A fitted model's guesses for real and hypothetical materials (not first-principles results):

Calculations on orthorhombic MgSr2As2 (Ibam) with ML-DFT (r2SCAN) yield a mean linear thermal expansion at 300 K of 14.0 ppm/K.
With ML-DFT (r2SCAN), we obtain for hexagonal Fe6GeAs (10-10) (P-6m2) a surface energy of 1.24 J/m².